A fitted model's guesses for materials that may not exist (not first-principles results)

ML-DFT (r2SCAN) run on Ba₃WO₆ (tribarium tungstate) (P2₁/c, no. 14) finished: high-frequency dielectric constant ε∞ = 4.20
ML-r²SCAN+rVV10 run on P6/mmm LaCu2(0001) on P6422 TaSi2(0001), fit 4 (remark: this method failed a lab check) finished: ideal work of separation (W_sep) = 3.25 J/m^2